Estimated by a model fitted to DFT

W_Y with a neighbouring V_Y with charge 0 in bixbyite Y2O3 was studied in surrogate HSE06, where its migration barrier equals 3.41 eV.

Within estimated HSE06, K on Ge's site next to interstitial Na in diamond-cubic Ge (space group Fd-3m) is found to have a pair binding energy at total charge 0 of 0.74 eV.

Sr on La's site next to Y on Al's site in rhombohedral LaAlO3 (space group R-3c) was studied in ML-estimated HSE06 (remark: shallow levels aren't counted), where its transition level above valence band (+1/0) equals 0.3 eV.

Within ML-predicted HSE06, Zn on the Si sublattice in the first coordination shell of substitutional Ga on the Si site in Si2N2O (space group Cmc21) is found to have a binding energy (positive if they attract) (Ga_Si(-1) + Zn_Si(-1) → Ga_Si–Zn_Si(-2)) of -0.44 eV.

La on the Hf sublattice directly beside a vacant Hf site in HfZrO4 (space group Pc) (an ordered alloy) was studied in ML-estimated HSE06 (remark: shallow levels aren't counted), where its location of ε(0/-1) above the valence band edge equals 1.09 eV.

The Al-on-Ge substitution immediately neighbouring a single Cl interstitial in α-quartz GeO2 (space group P3121) was studied in ML-predicted HSE06 (remark: shallow levels aren't counted), where its CBM-referenced depth of ε(+2/+1) equals 5.46 eV.

Re substituting for W adjacent to Ga substituting for S in 2H-WS2 was studied in ML-predicted HSE06, where its charge-conserving binding energy for Ga_S(0) + Re_W(+1) → Ga_S–Re_W(+1) equals 0.59 eV.

An extra, interstitial N atom beside a Li atom occupying an Al site in wurtzite AlN (space group P63mc) was studied in ML-HSE06, where its binding energy (positive if they attract) (Li_Al(-2) + N_i(-1) → Li_Al–N_i(-3)) equals -0.77 eV.

Within ML-predicted HSE06, the Ga_Si substitutional defect and I occupying one O site on neighbouring sites in α-quartz SiO2 (remark: shallow levels aren't counted) is found to have a transition level above valence band (+1/0) of 1.96 eV.

Ca on Si's site next to Ga on Si's site in β-Si3N4 was studied in ML-predicted HSE06, where its fixed-charge binding energy for Ca_Si(-2) + Ga_Si(-1) → Ca_Si–Ga_Si(-3) equals -1.31 eV.

The complex formed by a N interstitial defect and a vanadium interstitial defect in C (space group #227) was studied in ML-predicted hybrid DFT (HSE06), where its complex binding energy for neutral defects (energy cost of separating the pair) equals 4.69 eV.

Within ML-HSE06, the C_i-K_i complex in ceria (CeO2) (space group Fm-3m) is found to have a binding energy (positive if they attract) (between neutral defects) of 1.03 eV.

Within ML-HSE06, As on N's site next to interstitial Cl in hexagonal GaN (remark: shallow levels aren't counted) is found to have a 0/-1 ionization level above the VBM of 2.57 eV.

The C_O-F_i pair in wurtzite ZnO (space group P63mc) was studied in surrogate HSE06, where its binding energy (Fermi level at the valence band's top) equals 3.47 eV.

A nearest-neighbor pair of a beryllium vacancy and a chlorine atom occupying an oxygen site in wurtzite BeO (space group P63mc) was studied in estimated HSE06 (remark: shallow levels aren't counted), where its +3/+1 thermodynamic level (from VBM) equals 0.52 eV.

Within ML-estimated r2SCAN, mobile interstitial Pd [+3] in α-Al2O3 is found to have a migration barrier of 3.26 eV.

Within ML-estimated r2SCAN, Sn migration by the interstitial mechanism in La2O3 (space group P-3m1) (hexagonal, charge +2) is found to have a migration enthalpy of 1.18 eV.

Within ML-predicted HSE06, interstitial N diffusion in ZrSiO4 (space group I41/amd) (zircon-type, charge -1) is found to have a long-range migration barrier of 1.37 eV.

Within ML-HSE06, O substituting for P and one Cr atom in an interstitial position side by side in zinc-blende GaP (remark: shallow levels aren't counted) is found to have a transition level above valence band (+2/+1) of 0.45 eV.

Within surrogate HSE06, a complex of Mo at a Ga site and an extra, interstitial O atom in monoclinic Ga2O3 (remark: shallow levels aren't counted) is found to have a E(+2/+1) − E_VBM of 1.36 eV.

Within ML-predicted HSE06, a Co interstitial paired with a Li_i interstitial in zinc-blende GaAs is found to have a pair binding energy (Co_i(+1) + Li_i(+1) → Co_i–Li_i(+2)) of -0.23 eV.

Interstitial Co beside Mg substituting for Hf in polar orthorhombic HfO2 was studied in surrogate HSE06 (remark: shallow levels aren't counted), where its energy of the +3/+1 transition above the valence band top equals 0.63 eV.

Within surrogate HSE06, the vanadium interstitial paired with a Mo-for-In substitution in c-In₂O₃ is found to have an E_bind (positive means attraction) for neutral pair from neutral constituents of 0.49 eV.

Within estimated HSE06, Re on the Mo sublattice immediately neighbouring the Fe interstitial in molybdenite (MoS2) (space group P63/mmc) (remark: shallow levels aren't counted) is found to have a transition level above valence band (+1/0) of 1.33 eV.